{"formula": "Nd₃VO₇", "sg": "No. 62", "case": "T/K = 300", "xc": "ML-r2SCAN", "percentage share of four-phonon interactions in the scattering of heat-conducting phonons": 10.1}
{"formula": "PdP₂", "sg": "No. 15", "case": "T/K = 300", "xc": "ML-r2SCAN", "percentage share of four-phonon interactions in the scattering of heat-conducting phonons": 6.1}
{"formula": "CrGeNbO₆", "sg": "No. 8", "case": "T/K = 300", "xc": "ML-r2SCAN+U", "percentage share of four-phonon interactions in the scattering of heat-conducting phonons": 3.51}
{"formula": "InBi₂O₄I", "sg": "No. 4", "case": "T/K = 300", "xc": "ML-r2SCAN", "percentage share of four-phonon interactions in the scattering of heat-conducting phonons": 11.5}
{"formula": "Ba14Nd7HfGa9O40", "sg": "Cc", "case": "at 300 K", "xc": "ML-r2SCAN", "percentage share of four-phonon interactions in the scattering of heat-conducting phonons": 15.0}
{"formula": "Sr₄Cu₄S₁₁", "sg": "No. 47", "case": "T/K = 300", "xc": "ML-r2SCAN", "percentage share of four-phonon interactions in the scattering of heat-conducting phonons": 12.7}
{"formula": "Rb₂Y₂TeSe₃", "sg": "No. 5", "case": "T/K = 300", "xc": "ML-r2SCAN+rVV10", "percentage share of four-phonon interactions in the scattering of heat-conducting phonons": 9.1}
{"formula": "La₃ScS₆", "sg": "No. 148", "case": "T/K = 300", "xc": "ML-r2SCAN", "percentage share of four-phonon interactions in the scattering of heat-conducting phonons": 3.99}
{"formula": "Zn3TiO5", "sg": "P1", "case": "at 300 K", "xc": "ML-r2SCAN+U", "percentage share of four-phonon interactions in the scattering of heat-conducting phonons": 10.6}
{"formula": "CsGdMo₂O₈", "sg": "No. 13", "case": "T/K = 300", "xc": "ML-r2SCAN", "percentage share of four-phonon interactions in the scattering of heat-conducting phonons": 15.9}
{"formula": "NaClO₄·2H₂O", "sg": "No. 2", "case": "T/K = 300", "xc": "ML-r2SCAN+rVV10", "percentage share of four-phonon interactions in the scattering of heat-conducting phonons": 28.2}
{"formula": "NdZn₂InPt₃O₁₁", "sg": "No. 2", "case": "T/K = 300", "xc": "ML-r2SCAN", "percentage share of four-phonon interactions in the scattering of heat-conducting phonons": 6.8}
{"formula": "SmSn(SeO₃)₂Cl", "sg": "No. 2", "case": "T/K = 300", "xc": "ML-r2SCAN+U", "percentage share of four-phonon interactions in the scattering of heat-conducting phonons": 18.9}
{"formula": "SnI2", "sg": "R-3m", "case": "at 300 K", "xc": "ML-r2SCAN+rVV10", "percentage share of four-phonon interactions in the scattering of heat-conducting phonons": 16.4}
{"formula": "Ba₂ScSbS₅", "sg": "No. 62", "case": "T/K = 300", "xc": "ML-r2SCAN+rVV10", "percentage share of four-phonon interactions in the scattering of heat-conducting phonons": 6.9}
{"formula": "SrCaTe₄", "sg": "No. 125", "case": "T/K = 300", "xc": "ML-r2SCAN+rVV10", "percentage share of four-phonon interactions in the scattering of heat-conducting phonons": 6.8}